Estimated by a model fitted to DFT

## rutile germanium oxide, P-Ni pair (P$_{\mathrm{O}}$–Ni$_{\mathrm{i}}$)
estimated HSE06 results
remark: shallow levels aren't counted
(0/+) defect level above the top of the valence band: 2.42 eV

## elemental silicon, Ag-F pair (Ag$_{\mathrm{Si}}$–F$_{\mathrm{i}}$)
ML-estimated HSE06 results
pairing energy (energy released on pairing) for neutral defects: 1.47 eV

## monoclinic hafnium zirconate [Pc, No. 7], Al-Cu pair (Al$_{\mathrm{Zr}}$–Cu$_{\mathrm{Hf}}$), an ordered alloy
ML-estimated HSE06 results
remark: shallow levels aren't counted
acceptor ionization energy (−/0): 1.08 eV

## cubic Sc2O3 [Ia-3], P on O's site next to interstitial H
ML-HSE06 results
remark: shallow levels aren't counted
(0/2+) defect level above the top of the valence band: 2.27 eV

## sapphire (aluminium oxide), Ta-Zn pair (Ta$_{\mathrm{Al}}$–Zn$_{\mathrm{Al}}$)
estimated HSE06 results
pairing energy (energy released on pairing) for Ta$_{\mathrm{Al}}^{••}$ + Zn$_{\mathrm{Al}}^{×}$ -> (Ta$_{\mathrm{Al}}$-Zn$_{\mathrm{Al}}$)$^{••}$: 0.23 eV

## h-boron nitride [P6$_3$/mmc, No. 194], Cl-Lu pair (Cl$_{\mathrm{N}}$–Lu$_{\mathrm{B}}$)
ML-HSE06 results
remark: shallow levels aren't counted
(−/0) defect level below the bottom of the conduction band: 0.56 eV

## indium(III) phosphide, B-O pair (B$_{\mathrm{In}}$–O$_{\mathrm{P}}$)
ML-predicted HSE06 results
pairing energy (energy released on pairing) for B$_{\mathrm{In}}^{×}$ + O$_{\mathrm{P}}^{×}$ + e⁻ -> (B$_{\mathrm{In}}$-O$_{\mathrm{P}}$)′: 0.42 eV

## baddeleyite-type hafnium dioxide, Be-F pair (Be$_{\mathrm{i}}$–F$_{\mathrm{i}}$)
surrogate HSE06 results
remark: shallow levels aren't counted
(−/+) defect level above the top of the valence band: 4.65 eV